Estimated by a model fitted to DFT

| Crystal | Method | Remark | Work of separation [J/m²] |
|---|---|---|---|
| Pnma CaZrO3(001) on P63/mmc GaSe(0001) | estimated r²SCAN+rVV10 | - | 0.33 |
| Hf(10-11)/Mg2PN3(100) junction | estimated r²SCAN+rVV10 | this method failed a lab check: work of separation | 1.93 |
| P6/mmm NdGa2(10-11) on Pnma LaInO3(100) | estimated r²SCAN+rVV10 | this method failed a lab check: work of separation | 1.88 |
| V(110)/Ni3Sn4(100) junction | estimated r²SCAN+rVV10 | - | 3.61 |
| Nb(110)/Si-terminated A15-type V3Si(111) | estimated r²SCAN+rVV10 | this method has passed no lab check, and failed one on pairs that react | 4.38 |
| Cu15Si4(100)/BAs(100) junction | estimated r²SCAN+rVV10 | this method failed a lab check: work of separation | 2.1 |
| YZn(110)/ZrGeO4(001) junction | estimated r²SCAN+rVV10 | this method failed a lab check: work of separation | 2.5 |
| I-42d CuInSe2(110) on R-3m KBiS2(10-14) | estimated r²SCAN+rVV10 | - | 0.49 |
| Zn(0001)/Pm(0001) junction | estimated r²SCAN+rVV10 | - | 2.23 |
| Ta2B(001)/PrH2(111) junction | estimated r²SCAN+rVV10 | - | 2.5 |
| Pt2Ge3(001)/HfTe2(0001) junction | estimated r²SCAN+rVV10 | - | 0.54 |
| YbIn(111)/YAg(110) junction | estimated r²SCAN+rVV10 | - | 2.06 |
| ZrNi3(10-10)/Cr3C(001) junction | estimated r²SCAN+rVV10 | - | 4.89 |
| β-Co(111)/BAs(111)B junction | estimated r²SCAN+rVV10 | this method failed a lab check: work of separation | 2.7 |
| Be(0001)/Sc5Si3(0001) junction | estimated r²SCAN+rVV10 | - | 2.47 |
| TiSb2(110)/PtSe2(0001) junction | estimated r²SCAN+rVV10 | - | 0.7 |
| LiTl(110)/Mo5Si3(110) junction | estimated r²SCAN+rVV10 | - | 2.15 |
| NbSe2(0001)/cubic CuI(110) junction | estimated r²SCAN+rVV10 | this method failed a lab check: work of separation | 0.41 |
| Ta2N(10-10)/LiPb(01-12) junction | estimated r²SCAN+rVV10 | - | 2.15 |
| P2/c InNbO4(010) on Fd-3m C(110) | estimated r²SCAN+rVV10 | - | 2.42 |
| YIr2(111)/BiOCl(001) junction | estimated r²SCAN+rVV10 | this method failed a lab check: work of separation | 1.27 |
| TiSi2(001) [Fddd]/InP(110) junction | estimated r²SCAN+rVV10 | this method failed a lab check: work of separation | 1.51 |
| VB(010)/MoB2(10-14) junction | estimated r²SCAN+rVV10 | - | 4.81 |
| LaSn3(100)/RuSb2(101) junction | estimated r²SCAN+rVV10 | this method failed a lab check: work of separation | 1.85 |